Surrogate-model predictions

## baddeleyite-type hafnia, complex of Ag substituting for Hf and Sr substituting for Hf
estimated HSE06 results
remark: shallow levels aren't counted
(−4/−5) defect level above the top of the valence band: 2.7 eV

## 3C-silicon carbide, complex of N substituting for C and S substituting for C
surrogate HSE06 results
remark: shallow levels aren't counted
(+3/+2) defect level above the top of the valence band: 1.77 eV

## bixbyite In2O3 (space group Ia-3), C on O's site next to interstitial O
ML-predicted HSE06 results
remark: shallow levels aren't counted
(+5/+4) defect level above the top of the valence band: 0.57 eV

## gallium(III) nitride, complex of Cu substituting for Ga and Li substituting for Ga
ML-HSE06 results
remark: shallow levels aren't counted
(−3/−4) defect level above the top of the valence band: 3.01 eV

## antiferrodistortive STO, complex of W substituting for Ti and N in an interstitial position
ML-HSE06 results
remark: shallow levels aren't counted
(+4/+3) defect level above the top of the valence band: 1.26 eV

## InGaZnO4 (space group P2/m), Re on Ga's site next to Sn on Ga's site, an ordered alloy
ML-estimated HSE06 results
remark: shallow levels aren't counted
(+5/+4) defect level above the top of the valence band: 0.93 eV

## monoclinic gallium(III) oxide, complex of C substituting for O and a vacant Ga site
ML-estimated HSE06 results
remark: shallow levels aren't counted
(−1/−3) defect level above the top of the valence band: 4.07 eV

## α-quartz silicon dioxide, complex of an O antisite on the Si site and Li in an interstitial position
estimated HSE06 results
remark: shallow levels aren't counted
(0/−1) defect level above the top of the valence band: 3.86 eV

## rhombohedral LAO (space group #167), complex of F substituting for O and Sr substituting for Al
ML-predicted HSE06 results
remark: shallow levels aren't counted
(+2/+1) defect level above the top of the valence band: 0.52 eV

## wurtzite ZnO (space group P63mc), Al on Zn's site next to interstitial Mn
ML-predicted HSE06 results
remark: shallow levels aren't counted
(+4/+3) defect level above the top of the valence band: 0.18 eV

## monoclinic zirconium dioxide, complex of In substituting for Zr and Sr substituting for Zr
surrogate HSE06 results
remark: shallow levels aren't counted
(−1/−3) defect level above the top of the valence band: 1.75 eV

## zinc-blende ZnS (space group F-43m), Cl on S's site next to Sc on Zn's site
ML-predicted HSE06 results
remark: shallow levels aren't counted
(+2/+1) defect level above the top of the valence band: 2.44 eV

## cubic yttria (space group #206), complex of Lu substituting for Y and Ni in an interstitial position
estimated HSE06 results
remark: shallow levels aren't counted
(+2/+1) defect level above the top of the valence band: 1.91 eV

## rutile (titania), complex of As substituting for O and Be substituting for Ti
ML-predicted HSE06 results
remark: shallow levels aren't counted
(+3/+1) defect level above the top of the valence band: 2.05 eV

## hexagonal lanthana (space group #164), complex of B substituting for La and Si substituting for La
ML-estimated HSE06 results
remark: shallow levels aren't counted
(+1/−1) defect level above the top of the valence band: 4.48 eV

## HZO (space group #7), complex of Cd substituting for Hf and Li substituting for Hf, chemically ordered alloy
ML-predicted HSE06 results
remark: shallow levels aren't counted
(−2/−3) defect level above the top of the valence band: 1.7 eV